Li3Ca(010) surface (Cmcm, No. 63) | ML-r2SCAN+rVV10 | E_vac − E_F: 3.0 eV
GaLiNa2N2 (Ibam, No. 72) | ML-r²SCAN | enthalpy of formation: -0.4 eV/atom
amorphous Li42Al29Si29 oxynitride with 25% N | ML-r²SCAN (remark: a learned potential made the glass) | static k value: 8
RuBiSe (P21/c, No. 14), N_Se | ML-r2SCAN with HSE06 band edges (remark: further charges may be stable) | acceptor ionization energy (0/−): 0.6 eV
LuSbO4 (C2/c, No. 15), v_Lu | ML-HSE (remark: further charges may be stable) | (+/0) donor level above the valence band: 1.3 eV
Mg3Na4BaSb4 (C2/c, No. 15) | ML-HSE | enthalpy of formation: -0.7 eV/atom
MoSr3O6 (R-3, No. 148) | ML-r²SCAN | CBM effective mass: 2.1 m₀
Sr8Bi3AsTe2 (C2) | ML-r2SCAN+rVV10 (remark: without LO-TO splitting) | highest phonon wavenumber at q = 0 (without LO–TO splitting): 170 cm-1